# Estimates from a network trained on simulations for real and hypothetical materials

ML-r2SCAN+rVV10 run on C (space group P63/mmc), dilute substitutional B finished: solution energy E_sol (elemental solute reference) = 1.04 eV